# Properties predicted by machine learning (not first-principles results)

When tetragonal TiAlN2 (001) [rock salt (100)] on a tetragonal Zr3GeO8 (101) substrate is calculated with ML-r²SCAN+rVV10 (remark: this method failed a lab check), the work of separation is 2.2 J/m².
We ran ML-r²SCAN+rVV10 on rhombohedral CdCN2 (11-20) on a vacancy-ordered double perovskite Cs2ZrCl6 (100) substrate (remark: this method failed a lab check) and found that its work of separation is 0.3 J/m².
We ran ML-r²SCAN+rVV10 on orthorhombic GeS (100) on a hexagonal BaAgSb (10-10) substrate (remark: this method failed a lab check) and found that its work of separation is 0.4 J/m².
We ran ML-r²SCAN+rVV10 on Fd-3m Si(110) on P63/mmc GaS(0001) (remark: this method failed a lab check) and found that its work of separation is 0.2 J/m².
We ran ML-r²SCAN+rVV10 on tetragonal Sn (110) on a monoclinic La2Si2O7 (001) substrate, fit 2 (remark: this method failed a lab check) and found that its work of separation is 0.6 J/m².
When face-centered cubic Au (111) on a hexagonal Zr5Al3C (10-10) substrate is calculated with ML-r²SCAN+rVV10 (remark: this method failed a lab check), the work of separation is 3.3 J/m².
When monoclinic Pt5Se4 (001) on a cubic PbS (100) substrate is calculated with ML-r²SCAN+rVV10 (remark: this method failed a lab check), the work of separation is 0.7 J/m².
When trigonal MgI2 (0001) on a MgCu2-type YNi2 (111) substrate is calculated with ML-r²SCAN+rVV10 (remark: this method failed a lab check), the work of separation is 0.7 J/m².
When Pm-3m Rb3AuO(110) on Fm-3m YSe(100) is calculated with ML-r²SCAN+rVV10 (remark: this method failed a lab check), the work of separation is 0.5 J/m².
When NaCl-type KH (110) on a cubic Mg2Si (110) substrate is calculated with ML-r²SCAN+rVV10 (remark: this method failed a lab check), the work of separation is 1.1 J/m².
We ran ML-r²SCAN+rVV10 on antifluorite Ir2P (110) on an orthorhombic Ge2ON2 (010) substrate (remark: this method failed a lab check) and found that its work of separation is 2.2 J/m².
We ran ML-r²SCAN+rVV10 on I4/mmm Sr2TiO4(001) on I-42d ZnGeP2(100) (remark: this method failed a lab check) and found that its work of separation is 0.9 J/m².
When orthorhombic PtO2 (010) on an orthorhombic AlGaN2 (100) [wurtzite (11-20)] substrate is calculated with ML-r²SCAN+rVV10 (remark: this method failed a lab check), the work of separation is 2.9 J/m².
When body-centered cubic Na (110) on a B1 NaH (100) substrate is calculated with ML-r²SCAN+rVV10 (remark: this method failed a lab check), the work of separation is 0.2 J/m².
When P-1 Te3SeO8(001) on P63/mmc GaS(0001) is calculated with ML-r²SCAN+rVV10 (remark: this method failed a lab check), the work of separation is 0.2 J/m².
When F-43m CdTe(100) on Pnma YF3(010) is calculated with ML-r²SCAN+rVV10 (remark: this method failed a lab check), the work of separation is 0.3 J/m².
We ran ML-r²SCAN+rVV10 on trigonal BaZnO2 (0001) on a trigonal SrGeTeO6 (0001) substrate (remark: this method failed a lab check) and found that its work of separation is 1.4 J/m².
We ran ML-r²SCAN+rVV10 on R-3m PdCoO2(01-12) on Fm-3m Na2Te(111) (remark: this method failed a lab check) and found that its work of separation is 0.7 J/m².
When monoclinic Pt3Si (110) on a rhombohedral Sb2TeSe2 (0001) substrate is calculated with ML-r²SCAN+rVV10 (remark: this method failed a lab check), the work of separation is 1.0 J/m².
We ran ML-r²SCAN+rVV10 on monoclinic BiVO4 (010) on a tetragonal Pr2O2Te (101) substrate (remark: this method failed a lab check) and found that its work of separation is 0.9 J/m².
We ran ML-r²SCAN+rVV10 on rhombohedral AlF3 (10-14) on a cubic PbSe (100) substrate (remark: this method failed a lab check) and found that its work of separation is 0.4 J/m².
We ran ML-r²SCAN+rVV10 on rhombohedral SnSb2Te4 (0001) on a cubic LaPd3 (111) substrate (remark: this method failed a lab check) and found that its work of separation is 1.3 J/m².
We ran ML-r²SCAN+rVV10 on tetragonal SmSF (001) on a tetragonal ZrH2 (101) substrate (remark: this method failed a lab check) and found that its work of separation is 1.2 J/m².
When tetragonal TaO2 (100) on a rhombohedral BiI3 (0001) substrate is calculated with ML-r²SCAN+rVV10 (remark: this method failed a lab check), the work of separation is 0.2 J/m².
When Fm-3m TiC(100) on Immm K2PtS2(001) is calculated with ML-r²SCAN+rVV10 (remark: this method failed a lab check), the work of separation is 0.5 J/m².
When rhombohedral perovskite PrAlO3 (10-11) on an orthorhombic ZrGe2 (001) substrate is calculated with ML-r²SCAN+rVV10 (remark: this method failed a lab check), the work of separation is 1.4 J/m².
We ran ML-r²SCAN+rVV10 on P-3m1 CaO2H2(0001) on F-43m BAs(110) (remark: this method failed a lab check) and found that its work of separation is 0.2 J/m².
When Fm-3m BaSe(100) on P21/c Ba2Bi2O5(10-1) is calculated with ML-r²SCAN+rVV10 (remark: this method failed a lab check), the work of separation is 0.5 J/m².
We ran ML-r²SCAN+rVV10 on cubic SrCl2 (110) on a cubic SrTiO3 (100) substrate (remark: this method failed a lab check) and found that its work of separation is 0.7 J/m².
We ran ML-r²SCAN+rVV10 on Pnma CaSnO3(010) on Fd-3m ZnAl2O4(100) (remark: this method failed a lab check) and found that its work of separation is 2.8 J/m².
When P42/mnm MnO2(110) on Pnma NdScO3(100) is calculated with ML-r²SCAN+rVV10 (remark: this method failed a lab check), the work of separation is 2.2 J/m².
We ran ML-r²SCAN+rVV10 on TiSi2 (010) [Cmcm] on a rhombohedral La4Ti3O12 (0001) substrate (remark: this method failed a lab check) and found that its work of separation is 1.6 J/m².